Neural-network predictions for materials that may not exist (not calculations)

At the ML-r²SCAN+rVV10 level, a-Si–La–Zr–O–N (27 at.% Si, 6.5 at.% La, 4.6 at.% Zr, 40.3 at.% O and 21.7 at.% N) (remark: a learned potential made the glass) shows a Young's modulus of 113 GPa.

According to ML-r²SCAN+rVV10, amorphous B79C18N3 at 1.539 g/cm³ (remark: a learned potential made the glass) has a Young's modulus of 131 GPa.

At the ML-r²SCAN+rVV10 level, amorphous Lu69Ba31 oxynitride with 15% N (remark: a learned potential made the glass) shows a Young's modulus of 77 GPa.

At the ML-r²SCAN+rVV10 level, amorphous Sb15Ge15S70 (remark: a learned potential made the glass) shows a Young's modulus of 15.3 GPa.

According to ML-r²SCAN+rVV10, a-GeSbTeSe (atomic ratio Ge:Sb:Te:Se = 10:10:45:35) (remark: a learned potential made the glass) has a Young's modulus of 17.8 GPa.

According to ML-r2SCAN meta-GGA, TaTi metallic glass (atomic ratio Ta:Ti = 74:26) (remark: a learned potential made the glass; the modulus is about 15% above a fully relaxed glass's) has a Young's modulus of 119 GPa.

At the ML-r2SCAN meta-GGA level, CoTiFeB metallic glass (atomic ratio Co:Ti:Fe:B = 35:34:15:16) (remark: a learned potential made the glass; the modulus is about 15% above a fully relaxed glass's) shows a Young's modulus of 156 GPa.

According to ML-r²SCAN+rVV10, a-Si–Al–La–O (20.1 at.% Si, 12.9 at.% Al, 2.9 at.% La and 64 at.% O) (remark: a learned potential made the glass) has a Young's modulus of 81 GPa.

At the ML-r²SCAN+rVV10 level, a-Ta–Nb–La–O (18.2 at.% Ta, 7.4 at.% Nb, 4.2 at.% La and 70.2 at.% O) (remark: a learned potential made the glass) shows a Young's modulus of 81 GPa.

At the ML-r²SCAN+rVV10 level, a-SiTeSe (atomic ratio Si:Te:Se = 21:40:39) (remark: a learned potential made the glass) shows a Young's modulus of 13.8 GPa.

According to ML-r²SCAN+rVV10, a-CN (atomic ratio C:N = 65:35, 2.661 g/cm3) (remark: a learned potential made the glass) has a Young's modulus of 372 GPa.

At the ML-r²SCAN+rVV10 level, a-Al–Mg–B–O (15 at.% Al, 14.6 at.% Mg, 13.3 at.% B and 57.1 at.% O) (remark: a learned potential made the glass) shows a Young's modulus of 103 GPa.